a-Si<sub>0.4</sub>La<sub>0.37</sub>Ta<sub>0.23</sub>O<sub>x</sub>N<sub>y</sub> (N/(N+O) = 0.2) by ML-DFT (r2SCAN) (remark: a learned potential made the glass) -> formation energy E<sub>f</sub> -2.8 eV atom⁻¹
tetragonal Ag<sub>4</sub>HfSe<sub>4</sub> in I-42m by ML-r2SCAN+rVV10 -> modulus of rigidity (G) 12 GPa
film of Pd(111) on HfC(110) (rock salt type) by ML-r2SCAN+rVV10 (remark: this method failed a lab check) -> interfacial work of separation 4.6 J m⁻²
monoclinic Ba<sub>2</sub>Na<sub>2</sub>CaBeW<sub>2</sub>O<sub>11</sub> in P2<sub>1</sub>/c by ML-hybrid DFT (HSE06) -> predicted energy gap 4.7 eV
stack of two HfNI monolayers by ML-r2SCAN+rVV10 (remark: this method failed a lab check) -> work of adhesion 0.28 J m⁻²
IrPdB in Fdd2 by ML-DFT (r2SCAN) -> ρ(300 K) 36 micro-ohm cm
Si(001) covered by TiAl by ML-r2SCAN with HSE06 band edges (remark: this method failed a lab check) -> Schottky barrier to the conduction band 0.3 eV
a-Sr<sub>0.46</sub>Hf<sub>0.31</sub>Ti<sub>0.23</sub>O<sub>1.54</sub> by ML-r2SCAN+rVV10 (remark: a learned potential made the glass) -> ΔE<sub>f</sub> -3.5 eV atom⁻¹
LiYGe2O6 in C2/c by ML-DFT (r2SCAN) -> Tr(κ<sub>L</sub>)/3 of the isotopically pure material at 300 K (BTE, r2SCAN functional) 4 W/(m·K)
tetragonal In<sub>4</sub>GeAs<sub>2</sub>S (102) in I-4, from the bulk band edges by ML-r2SCAN+rVV10 -> IP 5.1 eV
Zn2P2O7 in C2/m, Ag on Zn's site, in the growth that favours it most by ML-r2SCAN with HSE06 band edges (remark: further charges may be stable) -> energy of defect formation with the Fermi level at the gap centre 0.4 eV
C49-TiSi2 on InP(110) by ML-DFT (r2SCAN) -> energy per unit interface area 0.9 J m⁻²
monoclinic In<sub>6</sub>Ag<sub>2</sub>Hg<sub>5</sub>Te<sub>4</sub>As<sub>2</sub>S<sub>8</sub> in Pc by ML-r2SCAN+rVV10 -> ΔH<sub>f</sub> -0.4 eV atom⁻¹
amorphous SiO<sub>2</sub>/HfO<sub>2</sub> stack with an oxide layer whose cations are 75% beryllium and 25% strontium by ML-DFT (r2SCAN) (remark: a learned potential made the glass; this method failed a lab check; the HfO2 is largely crystalline) -> threshold voltage shift -0.31 V
Y3SbTe6 in Cm, (010) surface by ML-r2SCAN+D4 -> surface energy σ 0.6 J m⁻²
Ba0.5Pb0.5SnO3/NaTa0.25Nb0.75O3 on SrSnO3(001) by an ML model of a dielectric-dependent hybrid + SOC (remark: this method failed a lab check) -> valence band lineup (Ba<sub>0.5</sub>Pb<sub>0.5</sub>SnO<sub>3</sub> measured from NaTa<sub>0.25</sub>Nb<sub>0.75</sub>O<sub>3</sub>) 0.0 eV
LuMo on a-ZrO<sub>2</sub> by ML-DFT (r2SCAN) (remark: a learned potential made the glass; this method failed a lab check) -> effective work function 3.6 eV
GaAl3As4 in R3m, (11-20) surface by ML-DFT (r2SCAN) -> IP 5.5 eV
H-terminated diamond(111) covered by Y<sub>2</sub>C by ML-DFT (r2SCAN) -> energy per unit interface area 0.0 J m⁻²
rhombohedral Bi<sub>3</sub>InO<sub>6</sub> in R-3, Sn substituting for In, in the growth that favours it most by ML-r2SCAN with HSE06 band edges (remark: further charges may be stable) -> energy of defect formation with the Fermi level at the gap centre -0.3 eV
Ca2InGa3S8 in Pc by ML-r2SCAN+rVV10 -> ΔH<sub>f</sub> -1.3 eV atom⁻¹
orthorhombic Y<sub>4</sub>GeSi<sub>3</sub> in Pmm2 by ML-DFT (r2SCAN) -> bulk modulus K 91 GPa
a-P<sub>0.67</sub>Al<sub>0.33</sub>O<sub>x</sub>N<sub>y</sub> (N/(N+O) = 0.65) by ML-r2SCAN+rVV10 (remark: a learned potential made the glass) -> modulus of elasticity 170 GPa
tetragonal Ba<sub>2</sub>ZrSe<sub>2</sub>S<sub>2</sub> in I4/mmm, at 300 K by ML-r2SCAN+rVV10 -> phonon thermal conductivity of the isotopically pure crystal 2.3 W/(m·K)
Ir4Cu3Ge2 in P-3m1 by ML-DFT (r2SCAN) -> ΔH<sub>f</sub> -0.1 eV atom⁻¹
BaTiO<sub>3</sub>/LaScO<sub>3</sub> heterojunction, strained to Ba<sub>0.5</sub>Ca<sub>0.5</sub>ZrO<sub>3</sub> (001) by an ML model of a dielectric-dependent hybrid + SOC (remark: this method failed a lab check) -> conduction band lineup (LaScO<sub>3</sub> measured from BaTiO<sub>3</sub>) 2.7 eV
trigonal ZnBe<sub>5</sub>Te<sub>6</sub> in P3m1, F in an interstitial position by an ML model of the study of a defect (r2SCAN, against HSE06's band edges) (remark: further charges may be stable) -> defect formation energy (DFE) with E<sub>F</sub> at the center of the band gap, under defect-favoring growth conditions 1.2 eV
a-Ge<sub>0.68</sub>Nb<sub>0.18</sub>La<sub>0.14</sub>O<sub>x</sub>N<sub>y</sub> (N/(N+O) = 0.16) by ML-r2SCAN+rVV10 (remark: a learned potential made the glass) -> ΔE<sub>f</sub> -2.0 eV atom⁻¹
film of Ni(111) on Mo-terminated Mo<sub>2</sub>B(001) (CuAl2 type) by ML-r2SCAN+rVV10 (remark: this method failed a lab check) -> interfacial work of separation 5.2 J m⁻²
a-Ga<sub>0.32</sub>Nb<sub>0.27</sub>Hf<sub>0.23</sub>W<sub>0.18</sub>O<sub>2.155</sub> by ML-r2SCAN+rVV10 (remark: a learned potential made the glass) -> ΔE<sub>f</sub> -2.7 eV atom⁻¹
monoclinic Cs<sub>2</sub>FeSiTe<sub>4</sub> (010) in Pc, from the bulk band edges by ML-DFT (r2SCAN) -> IP 3.9 eV
film of Ir(111) on B-terminated MgB<sub>2</sub>(0001) (aluminium diboride type) by ML-r2SCAN+rVV10 (remark: this method failed a lab check) -> interfacial work of separation 5.0 J m⁻²